1. NaBaPO4 in P3m1: ML-r²SCAN shifted to the HSE06 gap refractive index at 589 nm (across c) 1.65
2. orthorhombic Ba1 Ge1 O1 S2 in P212121, no. 19: ML-r²SCAN largest shear thickness coupling k2 0.8 %
3. La2PdNi6Si in R-3m: ML-r²SCAN absorption of a small sphere in water (400 to 700 nm) 17.3 μm²/μm³
4. 4H SiC(10-10) on top of SiO2(110) (I-42d): ML-r²SCAN+rVV10 with HSE06 band edges conduction offset (film less substrate) -1.55 eV
5. hexagonal Au2 Zn1 Zr1 in P63/mmc, no. 194: ML-r²SCAN interband ε2 (2 eV) 15.4
6. BaAuO2 in C2/m: ML-r²SCAN elastic constant (C13) 55 GPa
7. Co(0001) on Sr-ended SrHfO3(010) (orthorhombic perovskite structure): ML-r²SCAN+rVV10 spacing 2.45 Å
8. Ba8La3AmAl4O20 in Cc: ML-r²SCAN predicted least direct gap 0.86 eV
9. orthorhombic Mg3 Pt1 Sn2 in Cmmm, no. 65: ML-r²SCAN unscreened plasma energy of free electrons 7.26 eV
10. orthorhombic Ge3 S2 Se1 in Ibca, no. 73: ML-r²SCAN+rVV10 shifted to the HSE06 gap direct absorption at 589 nm 54.0 per μm
11. tetragonal Ga2 Sb2 Y1 in P4/nmm, no. 129: ML-r²SCAN unscreened plasma energy of free electrons 4.66 eV
12. YHSe in P-6m2: ML-r²SCAN largest longitudinal e 0.32 C/m²
13. monoclinic Ba2 C1 Ga1 Zn1 in P21/m, no. 11: ML-r²SCAN+rVV10 density 4.92 g/cm³
14. Y3Rh3Ti2Au in Amm2: ML-r²SCAN permittivity at 633 nm (ε1) 1.2
15. P63/mmc Dy(0001) on R-3m Pt3Te4(0001): ML-r²SCAN+rVV10 contact potential -1.39 eV
16. tetragonal Al3 Sn1 Zr2 in I4mm, no. 107: ML-r²SCAN daylight through a 10 nm film 19.5 %
17. orthorhombic Hf1 Pt1 Te4 in Pmn21, no. 31, neutral missing tellurium atom (VTe): ML-LDA change of the net moment by a vacancy -0.003 μB
18. monoclinic As1 Ca8 In2 in C2/m, no. 12: ML-r²SCAN (remark: probably metallic, and in good metals electrons carry most of the heat) minimum lattice thermal conductivity 0.464 W/(m K)
19. cubic Fr2 I6 Pt1 in Fm-3m, no. 225: ML-r²SCAN + SOC valence spin splitting coefficient α 0.0000 eV Å
20. tetragonal Cr1 O6 Pa1 Zr1 in P42nm, no. 102: ML-r²SCAN+U vibrational free energy (200 K) 55.4 meV/atom
21. orthorhombic B5 Ca6 P15 Ra9 in Pnma, no. 62, at 300 K: ML-r²SCAN+rVV10 median lifetime (heat carriers) 16.3 ps
22. Pd8Ag2Si in C2/m: ML-r²SCAN resistivity times mean free path along best axis 13.5 ×10⁻¹⁶ Ω m²
23. triclinic La1 O1 S3 V1 in P-1, no. 2: ML-r²SCAN+rVV10 hole density of states mass 2.67 m_e
24. monoclinic Ca1 O13 P3 Sb3 in P21/m, no. 11: ML-r²SCAN shifted to the HSE06 gap predicted onset above band gap 0.283 eV